# Approximate values from a learned model for possibly hypothetical materials

* tetragonal MgIn4Ag4Au4 in I4/mmm: ML-r2SCAN interband imaginary permittivity ε″ at 5 eV 3.27
* tetragonal TeNi2Mg in P4/mmm: ML-r2SCAN interband imaginary permittivity ε″ at 5 eV 7.37
* orthorhombic ZrPd2Cu in Pmmn: ML-r2SCAN interband imaginary permittivity ε″ at 5 eV 10.1
* Ho3Zn in Pm-3m: ML-r2SCAN interband imaginary permittivity ε″ at 5 eV 4.85
* Al7CrCu7GeRh in Pnma: ML-r2SCAN interband imaginary permittivity ε″ at 5 eV 8.30
* YHfFe2Co2Sb2 in Fm-3m: ML-r2SCAN interband imaginary permittivity ε″ at 5 eV 11.0
* rhombohedral Sb2AuTe4 in R-3m: ML-r2SCAN+rVV10 interband imaginary permittivity ε″ at 5 eV 3.12
* tetragonal BaPd4Ag2 in I4/mmm: ML-r2SCAN interband imaginary permittivity ε″ at 5 eV 5.28
* rhombohedral Sc3Ti4Mn2Sn3Pd2 in R3m: ML-r2SCAN interband imaginary permittivity ε″ at 5 eV 9.1
* rhombohedral W3Sb4 in R-3: ML-r2SCAN+rVV10 interband imaginary permittivity ε″ at 5 eV 15.2
* Ba2SrAg3SbP2 in P-6m2: ML-r2SCAN interband imaginary permittivity ε″ at 5 eV 6.90
* tetragonal Ge3Ag12Zn in P4/mmm: ML-r2SCAN interband imaginary permittivity ε″ at 5 eV 4.56
* orthorhombic CaIrB4 in Pbam: ML-r2SCAN interband imaginary permittivity ε″ at 5 eV 8.5
* orthorhombic Mg3RhSn in Cmcm: ML-r2SCAN interband imaginary permittivity ε″ at 5 eV 5.95
* orthorhombic Mn2Co4Ga in Pmmn: ML-r2SCAN interband imaginary permittivity ε″ at 5 eV 7.18
* hexagonal Y8Cu5NiGe2B2 in P6/mmm: ML-r2SCAN interband imaginary permittivity ε″ at 5 eV 7.06
* tetragonal AgAu7Ga2P2 in I4/mmm: ML-r2SCAN interband imaginary permittivity ε″ at 5 eV 4.85
* hexagonal TiCu4Mo3Pd16 in P-62m: ML-r2SCAN interband imaginary permittivity ε″ at 5 eV 6.36
* Tb3Co3Be2 in Pmmm: ML-r2SCAN interband imaginary permittivity ε″ at 5 eV 5.78
* hexagonal V4SiC2Sb in P-6m2: ML-r2SCAN interband imaginary permittivity ε″ at 5 eV 14.2
* orthorhombic La2IrHf10 in Pbam: ML-r2SCAN interband imaginary permittivity ε″ at 5 eV 8.24
* tetragonal H2Pd3AgGe4 in P-4m2: ML-r2SCAN interband imaginary permittivity ε″ at 5 eV 6.70
* monoclinic MnAu2Ga2 in P21/m: ML-r2SCAN interband imaginary permittivity ε″ at 5 eV 5.84
* MgNi3C in Pm-3m: ML-r2SCAN interband imaginary permittivity ε″ at 5 eV 7.01
* orthorhombic Y3Li2In2 in Pmc21: ML-r2SCAN interband imaginary permittivity ε″ at 5 eV 6.53
* tetragonal La6MnZn3Rh2 in P4/mmm: ML-r2SCAN+rVV10 interband imaginary permittivity ε″ at 5 eV 7.03
* tetragonal CuAu7Ga2Sb2 in I4/mmm: ML-r2SCAN interband imaginary permittivity ε″ at 5 eV 4.49
* monoclinic Pb6AsTe3Se2 in C2: ML-r2SCAN+rVV10 interband imaginary permittivity ε″ at 5 eV 4.12
* rhombohedral RaSc8Zn2Ni in R-3m: ML-r2SCAN interband imaginary permittivity ε″ at 5 eV 4.79
* tetragonal BaAu4Ga3 in P4/mmm: ML-r2SCAN interband imaginary permittivity ε″ at 5 eV 5.05
* MgZr3MoRuRh2 in F-43m: ML-r2SCAN interband imaginary permittivity ε″ at 5 eV 12.2
* Sr2NSn in Amm2: ML-r2SCAN interband imaginary permittivity ε″ at 5 eV 4.82